Neural-network predictions for materials that may not exist:

Fe2MnSi (Fm-3m) / ML-r2SCAN / average linear thermal expansion coefficient at 300 K 9 ppm/K
Bi2Mg6Rh (Immm) / ML-r2SCAN, quasi-harmonic to first order / average linear CTE at 300 K (r2SCAN) 17 ppm/K
Cu2SiY (P21/c) / ML-r2SCAN, quasi-harmonic to first order / average linear CTE at 300 K (r2SCAN) 13 ppm/K
HfMgN2 (Pna21) / ML-r2SCAN / average linear thermal expansion coefficient at 300 K 4 ppm/K
NiRh2V (Fm-3m) / ML-r2SCAN / average linear thermal expansion coefficient at 300 K 9 ppm/K
CaV2O6 (P21/c) / ML-r2SCAN, quasi-harmonic to first order / average linear CTE at 300 K (r2SCAN) 12 ppm/K
LaP3Si (P21/c) / ML-r2SCAN / average linear thermal expansion coefficient at 300 K 8 ppm/K
MgWN2 (P21/m) / ML-r2SCAN / average linear thermal expansion coefficient at 300 K 7 ppm/K